Neural-network predictions:

## LaScPd2 (space group P4/mmm)
ML-DFT (r2SCAN) results
ρ_0λ along the best axis: 9.2 ×10⁻¹⁶ Ω m²

## monoclinic SnMg10Au2 (space group C2, #5)
ML-DFT (r2SCAN) results
ρ_0λ along the best axis: 16.7 ×10⁻¹⁶ Ω m²

## tetragonal SiIr2Sb2 (space group P4/nmm, #129)
ML-DFT (r2SCAN) results
ρ_0λ along the best axis: 14.3 ×10⁻¹⁶ Ω m²

## IrSe (space group Cmcm)
ML-DFT (r2SCAN) results
ρ_0λ along the best axis: 8.5 ×10⁻¹⁶ Ω m²

## tetragonal TaPt3Zn2 (space group P4/mmm, #123)
ML-DFT (r2SCAN) results
ρ_0λ along the best axis: 11.0 ×10⁻¹⁶ Ω m²

## Te8PdPt3Au2 (space group P1)
ML-DFT (r2SCAN) results
ρ_0λ along the best axis: 39.2 ×10⁻¹⁶ Ω m²

## monoclinic Cu2Au8Al (space group C2/m, #12)
ML-DFT (r2SCAN) results
ρ_0λ along the best axis: 10.3 ×10⁻¹⁶ Ω m²

## trigonal FeNb3Cr8 (space group P3m1, #156)
ML-DFT (r2SCAN) results
ρ_0λ along the best axis: 16.7 ×10⁻¹⁶ Ω m²

## tetragonal Sr2RhPt3Sb4 (space group P-4m2, #115)
ML-DFT (r2SCAN) results
ρ_0λ along the best axis: 12.6 ×10⁻¹⁶ Ω m²

## monoclinic La4Ir2Zr (space group Cm, #8)
ML-DFT (r2SCAN) results
ρ_0λ along the best axis: 22.0 ×10⁻¹⁶ Ω m²

## rhombohedral RbCd4As3 (space group R-3m, #166)
ML-DFT (r2SCAN) results
ρ_0λ along the best axis: 515 ×10⁻¹⁶ Ω m²

## tetragonal PtInGe (space group P4/nmm, #129)
ML-DFT (r2SCAN) results
ρ_0λ along the best axis: 11.9 ×10⁻¹⁶ Ω m²

## tetragonal Sc12ZnIn3 (space group P4/mmm, #123)
ML-DFT (r2SCAN) results
ρ_0λ along the best axis: 22.8 ×10⁻¹⁶ Ω m²

## rhombohedral La2CoPtRh4 (space group R3, #146)
ML-DFT (r2SCAN) results
ρ_0λ along the best axis: 20.3 ×10⁻¹⁶ Ω m²

## rhombohedral BaRh2Pd (space group R-3m, #166)
ML-DFT (r2SCAN) results
ρ_0λ along the best axis: 11.7 ×10⁻¹⁶ Ω m²

## triclinic ScAlNiC3 (space group P-1, #2)
ML-DFT (r2SCAN) results
ρ_0λ along the best axis: 27.5 ×10⁻¹⁶ Ω m²